Estimates for ideal, clean interfaces

Crystal	Functional	Remark	Work of separation [J/m²]
cubic Pd3Sn(100) on an orthorhombic SiSe2(110) substrate	ML-predicted r2SCAN+rVV10	this method failed a lab check: work of separation	0.96
I4/mmm TiGa3(001) on Pnma GdScO3(100)	ML-predicted r2SCAN+rVV10	this method failed a lab check: work of separation	1.58
tetragonal WSi2(001) on a rhombohedral NaYS2(10-11) substrate	ML-predicted r2SCAN+rVV10	this method failed a lab check: work of separation	0.92
cubic Ca(100) on a defect chalcopyrite ZnIn2Se4(100) substrate	ML-predicted r2SCAN+rVV10	this method failed a lab check: work of separation	2.58